## K3Ca4MgSb3Cl22 [P312]
ML-DFT-HSE06 results
estimated band gap: 4.21 eV

## Ag5Se3 [C2/m]
ML-DFT-HSE06 results
estimated band gap: 0.00 eV